## rhombohedral AlCrGa<sub>2</sub>O<sub>6</sub> (R-3)
ML-r2SCAN+U and HSE06 results
strongest infrared line wavenumber: 489 cm^-1

## monoclinic Ti<sub>4</sub>Mg<sub>3</sub>SrO<sub>12</sub> (Pm)
ML-r2SCAN results
strongest infrared line wavenumber: 163 cm^-1

## FrGaS2 (R-3m)
ML-r2SCAN+rVV10 and r2SCAN results
strongest infrared line wavenumber: 254 cm^-1

## orthorhombic AgLiF<sub>3</sub> (Pnma)
ML-PBEsol+U results
strongest infrared line wavenumber: 393 cm^-1

## tetragonal ZnTa<sub>2</sub>Sr<sub>4</sub>As<sub>2</sub>O<sub>15</sub> (I4/m)
ML-r2SCAN results
strongest infrared line wavenumber: 396 cm^-1

## monoclinic BeCN<sub>2</sub> (P2<sub>1</sub>/c)
ML-r2SCAN results
strongest infrared line wavenumber: 2284 cm^-1

## trigonal ZrRbIO<sub>6</sub> (P312)
ML-r2SCAN results
strongest infrared line wavenumber: 497 cm^-1

## tetragonal SrP<sub>2</sub>O<sub>4</sub> (P4/nmm)
ML-r2SCAN+rVV10 and r2SCAN results
strongest infrared line wavenumber: 867 cm^-1

## monoclinic ZnAg<sub>2</sub>GeSe<sub>2</sub>S<sub>2</sub> (C2)
ML-r2SCAN results
strongest infrared line wavenumber: 343 cm^-1

## Ca3SnSi2O9 (P-1)
ML-r2SCAN results
strongest infrared line wavenumber: 905 cm^-1

## rhombohedral UGeCl<sub>6</sub> (R-3)
ML-r2SCAN+U+rVV10 and HSE06 results
strongest infrared line wavenumber: 211 cm^-1

## triclinic CoY<sub>3</sub>O<sub>6</sub> (P-1)
ML-r2SCAN results
strongest infrared line wavenumber: 378 cm^-1

## triclinic FeTi<sub>3</sub>Ba<sub>2</sub>P<sub>6</sub>O<sub>24</sub> (P1)
ML-r2SCAN+U and HSE06 results
strongest infrared line wavenumber: 963 cm^-1

## tetragonal MoTiGd<sub>2</sub>O<sub>8</sub> (I-4)
ML-r2SCAN results
strongest infrared line wavenumber: 707 cm^-1

## monoclinic VMg<sub>3</sub>O<sub>4</sub> (Pm)
ML-PBEsol results
strongest infrared line wavenumber: 436 cm^-1

## orthorhombic Al<sub>2</sub>Sc<sub>2</sub>As<sub>2</sub>O<sub>9</sub> (Pbam)
ML-r2SCAN results
strongest infrared line wavenumber: 599 cm^-1